Rough figures, taken from calculations and perturbed at random.

Note on a WS2/Sb2Te3 van der Waals heterostructure (remark: this method failed a lab check: barrier for holes): valence band offset of Sb2Te3 with respect to WS2 with approximate r2SCAN+rVV10 with HSE06 band edges is about 1.2 eV.
Applied to amorphous La0.9Zr0.1O1.55 on In2AsP (remark: a learned potential made the glass; this method failed its lab check), approximate r2SCAN with hybrid band edges gives the hole barrier height as 1.41 eV.
For ruthenium containing dissolved rhodium at 900 kelvin, we find the approximate r2SCAN Gibbs energy of GB segregation to be about -0.4 eV.
Our approximate HSE06 estimate of the E_bind for neutral pair from neutral constituents (> 0 is attractive) for La on Hf's site next to interstitial H in HfSiO4 (I41/amd) is 6.0 eV.
Next is Mg in place of Ga or In at the interface of In0.5Ga0.5As on InP(001) (0.72×10¹⁴ per cm²), where approximate r2SCAN puts the E(solute at interface) − E(solute in bulk InP) at -0.06 eV.
Approximate r2SCAN | the N-Sc pair (N_O–Sc_Hf) in ordered Hf0.5Zr0.5O2 (Pc, monoclinic, chemically ordered alloy) | ε(0/2-) − Ev | about 1.35 eV
With approximate HSE06, the three-dimensional migration energy for Ti diffusing interstitially in boron arsenide (F-43m, cubic, zinc-blende, net charge 0, unpaired electrons: 2) is 3.0 eV.
The unrelaxed work of adhesion that approximate r2SCAN assigns to the crystalline Mo3Ir–amorphous HfO2 interface, interfacial oxygen 2 nm⁻² (remark: a learned potential made the glass) is about 2.6 J/m².
The upper limit on E_mig for (0 1 0) in-plane diffusion for B diffusing interstitially in ordered Hf0.5Zr0.5O2 (Pc, monoclinic, ordered ferroelectric, singly negative), according to approximate r2SCAN, is about 1.86 eV.
